Surrogate-model predictions

Calculations on the Al_Zr-Ba_Zr complex in monoclinic ZrO2 with ML-HSE06 (remark: shallow levels aren't counted) yield a -1/-3 ionization level above the VBM of 2.25 eV.
With surrogate HSE06, we obtain for one N atom in place of a host P atom adjacent to Na substituting for In in zinc-blende InP in F-43m a binding energy for N_P(0) + Na_In(0) → N_P–Na_In(0) of 0.71 eV.
Calculations on As on N's site next to Na on Ga's site in wurtzite GaN with estimated HSE06 yield a pair binding energy at total charge -2 of -0.04 eV.
Calculations on a Sc_Si substitution beside fluorine on the silicon site in 4H-SiC with surrogate HSE06 yield a binding energy (positive if they attract) (F_Si(0) + Sc_Si(-1) → F_Si–Sc_Si(-1)) of 1.18 eV.
With ML-HSE06, we obtain for a complex of Ga occupying one C site and the Mg_C substitutional defect at nearest-neighbour separation in diamond (remark: shallow levels aren't counted) a ε(+2/+1) above the valence band maximum of 0.25 eV.
With ML-estimated HSE06, we obtain for an interstitial Co atom adjacent to substitutional Zr on the Zn site in wurtzite ZnO (remark: shallow levels aren't counted) a +4/+3 level relative to the VBM of 0.61 eV.
With surrogate HSE06, we obtain for Na on Si's site next to interstitial Fe in α-quartz SiO2 a neutral binding energy of 5.98 eV.
With estimated r2SCAN, we obtain for Au migration by the interstitial mechanism in BeO in P63mc (wurtzite, charge -1) an activation energy for migration of 1.13 eV.